Neural-network predictions for materials that may not exist (not first-principles results).

crystal & functional & remark & work of separation per unit area [J/m2] \\
\hline
Cmcm LaAl (010)/Cmcm VB (010) interface & ML-r2SCAN+rVV10 & this method failed a lab check & 2.67 \\
I4/mmm Y2BiO2 (101)/P6/mmm ScB2 (10-11) interface, lattice match 2 & ML-r2SCAN+rVV10 & this method failed a lab check & 1.60 \\
R-3m PtCoO2(0001) on F-43m AlSb(110) & ML-r2SCAN+rVV10 & this method failed a lab check & 4.09 \\
R-3m CdCN2 (11-20)/I-42d MgGeAs2 (001) interface & ML-r2SCAN+rVV10 & this method failed a lab check & 0.96 \\
R-3m Sb2Te3(0001) on P-4m2 HgCdTe2(001) [zincblende (100)] & ML-r2SCAN+rVV10 & this method failed a lab check & 0.29 \\
Fm-3m Cu (110)/Pnnm FeP2 (101) interface & ML-r2SCAN+rVV10 & this method failed a lab check & 2.93 \\
Fd-3m YIr2 (111)/Ibam SiS2 (100) interface & ML-r2SCAN+rVV10 & this method failed a lab check & 1.76 \\
P6_3/mmc BN (0001)/P4/nmm NaMgAs (001) interface & ML-r2SCAN+rVV10 & this method failed a lab check & 0.31 \\